Output of a DFT surrogate for materials that may not exist

| formula | symmetry | theory | estimated gap slope with log volume [eV] |
|---|---|---|---|
| C2H4Cl8As2K2 | P21/c | ML-r²SCAN+rVV10 | 1.02 |
| Sr3Sn2ZrO9 | C2 | ML-r²SCAN+U | -10.75 |
| As12H10PdN2O6 | Cc | ML-r²SCAN+rVV10 | 1.99 |
| ZnIn2GeSe6 | C2/c | ML-r²SCAN+U | 1.08 |